ML-r²SCAN predicts that non-crystalline (SnO₂)₀.₄₇(WO₃)₀.₂₇(MgO)₀.₂₆ (remark: a learned potential made the glass) has a static relative permittivity of 13.1.